Estimated by a model fitted to DFT

estimated r²SCAN+rVV10 run on cubic PmPo(100)/α-V3S(110) interface finished: work of separation W_sep = 1.83 J m⁻²
estimated r²SCAN+rVV10 run on hexagonal LiPd(10-10)/cubic K2SnCl6(111) interface (remark: this method failed a lab check: work of separation) finished: work of separation W_sep = 1.45 J m⁻²
estimated r²SCAN+rVV10 run on cubic ScAl3(111)/orthorhombic Ca2SnO4(010) interface (remark: this method failed a lab check: work of separation) finished: work of separation W_sep = 2.87 J m⁻²
estimated r²SCAN+rVV10 run on bcc Mo(100)/rock-salt GdSb(100) interface finished: work of separation W_sep = 3.45 J m⁻²
estimated r²SCAN+rVV10 run on P4/mbm Nb3B2(110) on Fm-3m KCl(100) (remark: this method failed a lab check: work of separation) finished: work of separation W_sep = 0.64 J m⁻²
estimated r²SCAN+rVV10 run on Cmcm NbB(010) on C2/m Pt3Si(10-1) finished: work of separation W_sep = 4.89 J m⁻²
estimated r²SCAN+rVV10 run on I4/mmm NbPd3(112) on Im-3m Fe(100) finished: work of separation W_sep = 3.96 J m⁻²
estimated r²SCAN+rVV10 run on tetragonal WSi2(001)/α-BaCu2S2(001) interface (remark: this method failed a lab check: work of separation) finished: work of separation W_sep = 2.3 J m⁻²